Values estimated by a neural network for known or invented materials (not first-principles results).

| formula | symmetry | functional | result |
|---|---|---|---|
| HfTa2O7 | Ima2 | ML-HSE | electronic dielectric constant 4.4 |
| AgLaTe2 | C2/c | ML-HSE06, on the structure from r²SCAN+rVV10 | ε_∞ (HSE06) 9 |
| TaRb3S4 | Pnma, No. 62 | ML-r²SCAN and r²SCAN+rVV10 | electronic dielectric constant 3.5 |
| Bi3Fe6CrO15 | Pbcm, No. 57 | ML-HSE | electronic dielectric constant 5.5 |
| Dy4ZnAs2S5O5 | Pnma | ML-r²SCAN | electronic contribution to the dielectric constant from r2SCAN 5.7 |
| Ni2Ga2Zn3Zr4Cl2O15 | C2/c, No. 15 | ML-HSE | electronic dielectric constant 3.9 |
| Ga3Be5TeSe8 | C2/c, No. 15 | ML-r²SCAN and r²SCAN+rVV10 | electronic dielectric constant 6.7 |
| V2SrO5 | Cmcm, No. 63 | ML-r²SCAN+U and HSE06 | electronic dielectric constant 3.5 |
| Ga3InAl12P16 | P21/m, No. 11 | ML-r²SCANh | electronic dielectric constant 7.6 |
| Sn2PtCaO6 | Cmmm, No. 65 | ML-r²SCAN | electronic dielectric constant 5.1 |
| AgScSe2 | P-3m1 | ML-HSE | electronic dielectric constant 9 |
| ScCrS3 | P6322 | ML-r²SCAN | electronic dielectric constant 10 |